These calculated values have been blurred a little, so none is exact

1. 4H-SiC, Mg_Si-Be_Si associate: approximate HSE06 hybrid DFT (remark: Be_Si–Mg_Si(-4) may not be converged) binding energy (positive if they attract) (Be_Si(-2) + Mg_Si(-2) → Be_Si–Mg_Si(-4)) -1.91 eV
2. c-Si, F_i-Sb_Si associate: approximate HSE06 hybrid DFT binding energy (positive if they attract) (Sb_Si(+1) + F_i(-1) → Sb_Si–F_i(0)) 0.61 eV
3. m-HfO2, In_Hf-Al_Hf associate: approximate HSE06 hybrid DFT (remark: the host may rearrange around Al_Hf–In_Hf(0)) binding energy (positive if they attract) (Al_Hf(0) + In_Hf(0) → Al_Hf–In_Hf(0)) 1.83 eV
4. 2H-WS2 (space group P63/mmc), Ta on W's site next to a vacancy of S: approximate HSE06 hybrid DFT binding energy (positive if they attract) (Ta_W(-1) + v_S(0) → Ta_W–v_S(-1)) 0.03 eV
5. monoclinic ZrO2 (space group P21/c), Cl on O's site next to Nb on Zr's site: approximate HSE06 hybrid DFT binding energy (positive if they attract) (Cl_O(+1) + Nb_Zr(0) → Cl_O–Nb_Zr(+1)) 0.37 eV
6. diamond-cubic Ge, V_Ge-Bi_Ge associate: approximate HSE06 hybrid DFT binding energy (positive if they attract) (Bi_Ge(+1) + v_Ge(-1) → Bi_Ge–v_Ge(0)) 1.36 eV
7. zinc-blende InP (space group F-43m), C on P's site next to Mg on In's site: approximate HSE06 hybrid DFT binding energy (positive if they attract) (C_P(-1) + Mg_In(-1) → C_P–Mg_In(-2)) -0.52 eV
8. diamond (C), V_C-B_C associate: approximate HSE06 hybrid DFT (remark: B_C–v_C(-3) may not be converged) binding energy (positive if they attract) (Fermi level at the conduction band's bottom) -1.05 eV
9. rutile SnO2, Ta_Sn-Ga_Sn associate: approximate HSE06 hybrid DFT binding energy (positive if they attract) (Fermi level at mid-gap) 0.89 eV
10. anatase TiO2 (space group I41/amd, No. 141), V_O-Al_Ti associate: approximate HSE06 hybrid DFT binding energy (positive if they attract) (Fermi level at the conduction band's bottom) 0.25 eV
11. w-AlN, Mg_Al-Li_Al associate: approximate HSE06 hybrid DFT binding energy (positive if they attract) (Li_Al(0) + Mg_Al(0) → Li_Al–Mg_Al(0)) 0.5 eV
12. α-Al2O3 (space group R-3c), Zr on Al's site next to interstitial H: approximate HSE06 hybrid DFT binding energy (positive if they attract) (Zr_Al(0) + H_i(-1) → Zr_Al–H_i(-1)) 1.93 eV
13. A-type La2O3, Zr_La-Si_La associate: approximate HSE06 hybrid DFT (remark: the host may rearrange around Si_La–Zr_La(0)) binding energy (positive if they attract) (Si_La(-1) + Zr_La(+1) → Si_La–Zr_La(0)) 0.48 eV
14. orthorhombic Si2N2O (space group Cmc21, No. 36), V_N-F_O associate: approximate HSE06 hybrid DFT (remark: F_O–v_N can rearrange into a lower defect; v_N can rearrange into a lower defect) binding energy (positive if they attract) (F_O(+1) + v_N(+1) → F_O–v_N(+2)) -0.27 eV
15. zinc-blende SiGe (space group F-43m), vacancy of Ge next to a vacancy of Ge, an ordered alloy: approximate HSE06 hybrid DFT (remark: v_Ge–v_Ge(-1) can rearrange into a lower defect; v_Ge(-1) can rearrange into a lower defect) binding energy (positive if they attract) (Fermi level at mid-gap) 1.86 eV
16. 2H-MoS2 (space group P63/mmc), Ta on Mo's site next to interstitial H: approximate HSE06 hybrid DFT binding energy (positive if they attract) (Ta_Mo(-1) + H_i(+1) → Ta_Mo–H_i(0)) 0.81 eV
17. beta-Ga2O3 (space group C2/m, No. 12), V_O-Ge_Ga associate: approximate HSE06 hybrid DFT binding energy (positive if they attract) (between neutral defects) 0.39 eV
18. wurtzite GaN, H_i-P_N associate: approximate HSE06 hybrid DFT binding energy (positive if they attract) (P_N(0) + H_i(+1) → P_N–H_i(+1)) -0.39 eV
19. alpha-quartz SiO2, Hf_Si-B_Si associate: approximate HSE06 hybrid DFT binding energy (positive if they attract) (between neutral defects) 0.09 eV
20. B3 AlAs, V_Al-Te_As associate: approximate HSE06 hybrid DFT (remark: v_Al(+1) can rearrange into a lower defect; v_Al can rearrange into a lower defect) binding energy (positive if they attract) (Fermi level at the valence band's top) 1.12 eV
21. wurtzite ZnO (space group P63mc), Ag on Zn's site next to Cl on O's site: approximate HSE06 hybrid DFT binding energy (positive if they attract) (Ag_Zn(0) + Cl_O(+1) → Ag_Zn–Cl_O(+1)) 0.37 eV